Rough figures, taken from calculations and perturbed at random.

If you need the migration barrier E_m in the [0 1 0] direction for vacancy-mediated C diffusion on the O sublattice in β-gallium oxide (charge state 0), approximate r2SCAN gives about 2.71 eV.
Q: What is the approximate r2SCAN barrier to long-range migration in three dimensions for interstitial Cr (Cr_i) diffusion in bixbyite scandium oxide (charge state +3, unpaired electrons: 3) (remark: r2SCAN's barrier changed by -0.40 eV from the smaller supercell to the larger, so it may not be converged in the cell's size)? A: 2.20 eV.
The approximate r2SCAN number for the barrier to long-range migration in three dimensions of vacancy-mediated Ag diffusion on the Ni sublattice in nickel is 1.47 eV.
For reference, the approximate r2SCAN E_mig within the (0 0 1) plane for vacancy-mediated Cl diffusion on the Se sublattice in bulk 2H-tungsten diselenide (charge state +1) is about 2.8 eV.
For the barrier to long-range migration in three dimensions for P migration by the interstitial mechanism in MgO (Fm-3m, rock-salt, charge -1), the approximate r2SCAN value is 0.98 eV.
Note that the approximate r2SCAN barrier to long-range migration in three dimensions for vacancy-mediated Si diffusion on the Al sublattice in aluminum is 0.7 eV.
Note that the approximate HSE06 migration barrier E_m in the [0 0 1] direction for interstitial C (C_i) diffusion in rutile tin dioxide (charge state +4) is 1.32 eV.
